Calculated results with some random noise added

low quartz (SiO2), As on Si's site next to S on O's site by approximate HSE06 => neutral binding energy 1.03 eV
wurtzite AlN, Ge on Al's site next to O on N's site by approximate HSE06 => binding energy (positive if they attract) (between neutral defects) 3.08 eV
bulk hexagonal BN, O-on-N substitution adjacent to the C_N substitutional defect by approximate HSE06 => defect-pair binding energy for C_N(0) + O_N(+1) → C_N–O_N(+1) 0.17 eV
4H-silicon carbide, defect pair of B incorporated on the Si sublattice and vanadium incorporated on the Si sublattice by approximate HSE => binding energy (> 0 is attractive) for neutral pair from neutral constituents 1.53 eV
polar orthorhombic HfO2 (Pca21), Al_Hf substitution next to a Mg atom occupying a Hf site by approximate HSE06 (remark: the host may rearrange around Al_Hf–Mg_Hf(0); the host may rearrange around Mg_Hf(0)) => binding energy for all-neutral constituents 1.3 eV
InGaZnO4 (P2/m), N atom occupying an O site paired with a Sn atom occupying a Ga site, an ordered alloy by approximate HSE06 => charge-neutral pair binding energy 1.53 eV
zinc-blende InP (F-43m), In vacancy and Si on the In sublattice on neighbouring sites by approximate HSE06 (remark: Si_In–v_In can rearrange into a lower defect) => transition level above valence band (-1/-2) 0.5 eV
wurtzite GaN, one C atom in place of a host Ga atom paired with substitutional Zn on the Ga site at nearest-neighbour distance by approximate HSE06 => binding energy for C_Ga(+1) + Zn_Ga(-1) → C_Ga–Zn_Ga(0) 0.34 eV
monoclinic ZrO2, Mg replacing a Zr atom paired with substitutional Sr on the Zr sublattice by approximate HSE06 => binding energy evaluated at the conduction band's bottom -0.96 eV
hexagonal La2O3 (P-3m1), Hf_La substitution next to nitrogen replacing an oxygen atom by approximate HSE06 => binding energy (positive if they attract) (Hf_La(+1) + N_O(-1) → Hf_La–N_O(0)) 0.14 eV
β-Ga2O3, In_Ga-V_O complex by approximate HSE06 => charge-conserving binding energy for In_Ga(0) + v_O(+2) → In_Ga–v_O(+2) -0.18 eV